Machine-learning estimates for known or invented materials.

At the ML-r²SCAN+rVV10 level, LaNd<sub>4</sub>Ni<sub>2</sub>O<sub>4</sub> (I4/mmm) (remark: 4f levels left out) shows a predicted band gap of 0.0 eV.
According to ML-r²SCAN, ordered Na<sub>0.75</sub>Li<sub>0.25</sub>GaSi<sub>2</sub>O<sub>6</sub> (P2) has a bulk modulus of 133 GPa.
According to ML-r²SCAN, the V<sub>Sn</sub><sup>0</sup> defect in PdAu<sub>2</sub>Sn<sub>4</sub> (R-3m) (Sn-rich) has a formation energy of 0.9 eV.
According to ML-r²SCAN, a dilute solid solution of hafnium in Co (Fm-3m) has a heat of solution from its element of -0.2 eV.
At the ML-r²SCAN+rVV10 level, Zr<sub>2</sub>Sc<sub>2</sub>GeSe<sub>2</sub> (P1) shows a shear modulus of 59 GPa.
According to ML-HSE06, the Pd<sub>Cu</sub> defect in Cu<sub>3</sub>PS<sub>4</sub> (Pmn2<sub>1</sub>) (remark: further charges may be stable) has a transition level above valence band (+1/0) of 0.4 eV.
According to ML-r²SCAN, the (30-31) Mg<sub>2</sub>Nb<sub>3</sub>AlMoO<sub>12</sub> surface (P6<sub>3</sub>/mmc) has a surface energy of 1.4 J/m².
According to ML-HSE06+SOC, GaN/Mg0.375Zn0.625O on In0.3125Ga0.6875N(0001) (remark: this method failed a lab check) has an electron barrier from the first layer into the second of 0.2 eV.
At the ML-r²SCAN level, crystalline BaIr on amorphous HfSiO4 with 7 O/nm² between them (remark: a learned potential made the glass) shows a unrelaxed work of separation of 2.0 J/m².
According to ML-r²SCAN, the (111) Ba<sub>2</sub>BiRuO<sub>6</sub> surface (C2/m) has an ionization energy of 4.6 eV.
According to ML-HSE06, ordered Ge<sub>0.0625</sub>Sn<sub>0.9375</sub> (P1) has a predicted band gap of 0.3 eV.
According to ML-r²SCAN, Ba<sub>2</sub>CaAu<sub>2</sub> (P4/mbm) has a bulk modulus of 30 GPa.
At the ML-HSE06 level, Mg<sub>5</sub>VN<sub>5</sub> (Pbcm) shows a predicted band gap of 2.8 eV.
At the ML model of a dielectric-dependent hybrid+SOC level, a K<sub>0.5</sub>Ag<sub>0.5</sub>Ta<sub>0.5</sub>Nb<sub>0.5</sub>O<sub>3</sub>/potassium niobate heterostructure on a (001) NaNbO<sub>3</sub> substrate (remark: this method failed a lab check) shows an electron barrier from the first layer into the second of -0.4 eV.
At the ML-HSE06+SOC level, an In<sub>0.1875</sub>Al<sub>0.1875</sub>Ga<sub>0.625</sub>As<sub>0.5</sub>Sb<sub>0.5</sub>/indium phosphide heterostructure on a (110) AlSb substrate (remark: this method failed a lab check) shows a hole barrier from the first layer into the second of 0.6 eV.
According to ML-r²SCAN, Te<sub>4</sub>As<sub>6</sub>Se<sub>2</sub>O<sub>27</sub> (C2) has a shear modulus of 31 GPa.